# Output of a DFT surrogate for real and hypothetical materials

Crystal, Space group, Functional, Elastic tensor component C11 [GPa]
Sc₃Ir₂Ge₃ (scandium iridium germanide), Cmcm, ML-r2SCAN, 214